# ML estimates for materials that may not exist

Compound, Functional, Remark, ΔEc (In0.3125Ga0.6875As0.0625P0.9375 relative to In0.5Ga0.5As0.125P0.875) [eV]
"junction between In0.5Ga0.5As0.125P0.875 and In0.3125Ga0.6875As0.0625P0.9375, pseudomorphic on GaAs(001)", ML-HSE06 with spin–orbit coupling, this method failed a lab check, 0.13